Surrogate-model predictions

P3221 silica(10-10) with a Pnma chrome carbide (001) overlayer was studied in ML-r2SCAN+rVV10 (remark: this method failed a lab check: work of separation), where its separation work equals 3 J m-2. Within ML-r2SCAN+rVV10, Fm-3m ZrN(100) on Imm2 SrSi6N8(100) (remark: this method failed a lab check: work of separation) is found to have a separation work of 2.6 J m-2. Within ML-r2SCAN+rVV10, P4/mmm TaRu(101) on I41/amd WB(001) is found to have a separation work of 5.1 J m-2. Pm-3m strontium titanate (100) with a F-43m zinc sulfide (100) overlayer was studied in ML-r2SCAN+rVV10, where its separation work equals 1.2 J m-2. P4/nmm strontium hydride chloride (001) with a Cmcm chromium monoboride (111) overlayer was studied in ML-r2SCAN+rVV10 (remark: this method failed a lab check: work of separation), where its separation work equals 0.4 J m-2. Within ML-r2SCAN+rVV10, P6322 nickel nitride (0001) with a Pm-3m ScPd3(100) overlayer is found to have a separation work of 4 J m-2. Within ML-r2SCAN+rVV10, Ba(110) on TiB(101) (FeB structure) (remark: this method has passed no lab check, and failed one on pairs that react) is found to have an ideal work of separation (W_sep) of 2 J m-2. Pm-3m TmMg(110) with a P213 cobalt monosilicide (110) overlayer was studied in ML-r2SCAN+rVV10, where its separation work equals 3.3 J m-2.